Crystal & Functional & Remark & Electron barrier [eV] \\
\hline
Pm-3m TmTl(100) on P63/mmc Sc2O2S(0001) & ML-r²SCAN+rVV10 with HSE06 band edges & this method failed a lab check; 4f levels left out & 0.38 \\
P63/mmc MnAs(10-10) on Pmn21 Cu2CdSiSe4(010) & ML-r²SCAN+rVV10 with HSE06 band edges & this method failed a lab check & 0.63 \\
scheelite-type ZrGeO$_4$(001) contacted by fcc Pt(111) & ML-r²SCAN+rVV10 with HSE06 band edges & this method failed a lab check & 2.02 \\
rock-salt MgO(100) contacted by C40 TaGe$_2$(10$\bar{1}$0), fit 2 & ML-r²SCAN+rVV10 with HSE06 band edges & this method failed a lab check & 2.72 \\
Fm-3m ErAs(100) on I4/m Ba2CaWO6(001) & ML-r²SCAN+rVV10 with HSE06 band edges & this method failed a lab check; 4f levels left out & 0.59 \\
Fm-3m Co2MnAl(100) on P42/nmc ZrO2(001) & ML-r²SCAN+rVV10 with HSE06 band edges & this method failed a lab check & 1.36 \\
TiO$_2$(100) (P4$_2$/mnm) contacted by cubic MgAg(100) & ML-r²SCAN+rVV10 with HSE06 band edges & this method failed a lab check & 0.47 \\
cubic AlAs(110) contacted by tetragonal TaO$_2$(100) & ML-r²SCAN+rVV10 with HSE06 band edges & this method failed a lab check & 0.99 \\